{"compound": "iron hafnium oxide (FeHf2O5)", "space_group": "C2/m", "system": "(101)-oriented surface, from the bulk band edges", "method": "ML-HSE", "ionization potential (IP) [eV]": 5.4}
{"compound": "As3LaO9", "space_group": "Cmcm", "system": "(100)-oriented surface, from the bulk band edges", "method": "ML-r²SCAN", "ionization potential (IP) [eV]": 8.1}
{"compound": "AlCu4InO10Y2", "space_group": "P63/mmc", "system": "(11-20)-oriented surface, from the bulk band edges", "method": "ML-r²SCAN", "ionization potential (IP) [eV]": 5.1}
{"compound": "titanium lead oxide (TiPbO4)", "space_group": "Cmmm", "system": "(010)-oriented surface, from the bulk band edges", "method": "ML-HSE", "ionization potential (IP) [eV]": 8.3}